Rough figures, taken from calculations and perturbed at random

SiC (space group P63mc), B migration by the vacancy mechanism, 4H, on Si's site, paired with a vacancy of Si, charge 0, unpaired electrons: 1 | approximate r²SCAN | Em in the (0 0 1) plane: 6.03 eV
rock-salt magnesium oxide, H-Sc pair (H_i–Sc_Mg) | approximate HSE | pair binding energy (Sc_Mg^+1 + H_i^-1 ⇌ (Sc_Mg–H_i)^0, > 0 is attractive): 1.35 eV
A-lanthanum oxide, Y-Hf pair (Y_La–Hf_La) | approximate HSE | (0/−1) thermodynamic transition level above the valence band edge: 5 eV
β-gallium oxide, S interstitial migration, doubly positive | approximate r²SCAN | migration barrier along [0 1 0]: 0.98 eV
monoclinic hafnium oxide (space group P21/c, monoclinic), Cu-Sn pair (Cu_i–Sn_Hf) | approximate HSE | pair binding energy (Sn_Hf^0 + Cu_i^+1 ⇌ (Sn_Hf–Cu_i)^+1, > 0 is attractive): 0.06 eV
diamond-cubic silicon, Ti interstitial migration, singly positive, unpaired electrons: 3 | approximate r²SCAN | E_mig for 3D diffusion: 1.79 eV
quartz-type germanium dioxide, Y-P pair (Y_Ge–P_Ge) | approximate HSE (remark: Y_Ge can rearrange into a lower defect) | pair binding energy (EF at midgap, > 0 is attractive): 1.46 eV
2H-MoS2 (space group P63/mmc), C on S's site next to a vacancy of Mo | approximate HSE (remark: C_S–v_Mo can rearrange into a lower defect) | pair binding energy (neutral pair from neutral constituents, > 0 is attractive): 2.89 eV
monoclinic zirconia (space group P21/c, monoclinic), Si-Ga pair (Si_Zr–Ga_Zr) | approximate HSE | (0/−1) thermodynamic transition level above the valence band edge: 1.37 eV
InGaZnO4 (space group P2/m), Mg on Zn's site next to a vacancy of Ga, an ordered alloy | approximate HSE (remark: the host may rearrange around Mg_Zn–v_Ga(0); the host may rearrange around v_Ga(0); v_Ga can rearrange into a lower defect) | pair binding energy (Mg_Zn^0 + V_Ga^0 ⇌ (Mg_Zn–V_Ga)^0, > 0 is attractive): 0.33 eV
beta-silicon nitride, Mg-Al pair (Mg_Si–Al_Si) | approximate HSE (remark: the host may rearrange around Al_Si–Mg_Si(+1)) | pair binding energy (EF at the VBM, > 0 is attractive): 0.97 eV
bixbyite indium oxide, N replacing O | approximate HSE | (+2/0) thermodynamic transition level below the conduction band edge: 1.45 eV